formula  symmetry  theory  result
MnAg2Si3  P6/mmm  ML-r2SCAN  ωp 3.78 eV
V6RhN  Pm-3, #200  ML-r2SCAN  ωp 2.93 eV
Nb3CrRu2  P4/mmm  ML-r2SCAN  ωp 4.20 eV
Sc32Ti8Cu5Rh35  P3, #143  ML-r2SCAN  ωp 2.38 eV
SrMg2BPdPt7  I4mm  ML-r2SCAN  ωp 4.00 eV
Hf4Pb2C3  P-6m2, #187  ML-r2SCAN  ωp 4.59 eV
Ca6Al6Zn6In3Ag  Pm, #6  ML-r2SCAN  ωp 3.52 eV
TiCo7Te7Pd8Pt14  Cm, #8  ML-r2SCAN  ωp 2.61 eV
PdMgLa4  P222, #16  ML-r2SCAN  ωp 1.61 eV
Sr2NiZn  R3m, #160  ML-r2SCAN+rVV10  ωp 3.72 eV
Rh2PdSb  I4/mmm, #139  ML-r2SCAN  ωp 4.73 eV
BaNi2Ga3  P6/mmm, #191  ML-r2SCAN  ωp 4.43 eV
Nb2OS2  I4/mmm, #139  ML-r2SCAN+rVV10  ωp 3.39 eV
LaThAl8Pd2  C2/m  ML-r2SCAN  ωp 3.52 eV
TiMoGe  P4/nmm  ML-r2SCAN  ωp 3.42 eV
Ba13Ca6Ga12Pt3  Pmma  ML-r2SCAN  ωp 1.51 eV
Ti9Al2V9Ni10Sn3Ge3  P-42m, #111  ML-r2SCAN, from the Fermi surface  direction-averaged plasma frequency 1.36 eV
LiCaLa3Cd3Ga8  R3c, #161  ML-r2SCAN  ωp 2.71 eV
Zr2Au9Ge  P4/mmm, #123  ML-r2SCAN  ωp 3.82 eV
Ba2MgPt  R3m  ML-r2SCAN  plasma energy ħω_p (r2SCAN) 2.35 eV
Mn11Rh4Zn9  Cmmm, #65  ML-r2SCAN  ωp 2.78 eV
Mg2CoP  I41, #80  ML-r2SCAN  ωp 1.66 eV
Sr9Y9Mg3S8O16  Cm, #8  ML-r2SCAN+rVV10  ωp 1.50 eV
MgNiCu4Zn2  P4/mmm, #123  ML-r2SCAN  ωp 7.10 eV